Estimates, from a fitted model

# ML-estimated out-of-plane lattice constant [ångströms]; ML-estimated thermal conductivity κ [W/(m K)]; ML-estimated Young's modulus [GPa]
LuW2C (R-3m): 15.56, 20, 241
MnPPd2.3Pt2.7 (P4/mmm): 6.71, 20, 178
PbSn2Te4 (R-3m): 49.22, 1.4, 42.1
B20Co21Zn2 (I4/mmm): 6.45, 29, 347
TiZr4GaSn3 (P6_3/mcm): 5.29, 6.9, 179
EuZr3F15 (R3m): 10.56, 2.0, 74
Mn0.38Pb0.4042Al0.0258Bi2.19Te4 (R-3m): 44.40, 1.0, 48.1
Tb2Te2S (P-3m1): 10.62, 1.4, 66
Ti0.9Gd0.1 (P63/mmc): 4.725, 10, 111
Zr6IrPt2 (P-62m): 3.897, 8.0, 122
SrFe2N2 (I4/mmm): 10.14, 6.1, 154
TmCo4Fe (P6/mmm): 4.178, 19, 151
KFe1.94Co0.06As2 (I4/mmm): 14.60, 2.7, 57
TmY2ClO4 (P4/mmm): 10.36, 3.9, 117
Sr2CuReO6 (I4/m): 9.56, 1.9, 107
Ba3ErRhO6 (R-3c): 11.75, 1.3, 137
Zr0.1Sn0.9O2 (P4_2/mnm): 4.873, 42, 259
Na2Hf3OF12 (R-3m): 20.76, 1.9, 90
Tl3GeF7 (P4/mbm): 6.13, 0.63, 29.0
CePt0.3Pd0.7In (P-62m): 3.898, 6.4, 85
CaCo1.8Mn0.2As2 (I4/mmm): 11.32, 10, 105
ScCrF6 (R-3): 15.07, 3.9, 72
GdTi6Sn6 (P6/mmm): 8.27, 7.5, 152
GaCuGe (P-62m): 5.43, 39, 95
Lu6TaO12 (R-3): 10.01, 2.3, 210
GdY4Ga (P6/mmm): 6.91, 4.0, 69
CeReB3 (P6_3/mmc): 6.65, 13, 321
TbSrPTe (P4/nmm): 21.37, 1.9, 83
Co1.032Nb3S5.85P0.15 (P6_322): 12.22, 3.2, 147
Au8Mn3Ta7 (P6/mmm): 7.00, 15, 211
GdSi2Ir3 (P6/mmm): 4.136, 19, 271
K3AgP2O6F2 (P-3m1): 8.71, 0.9, 37.8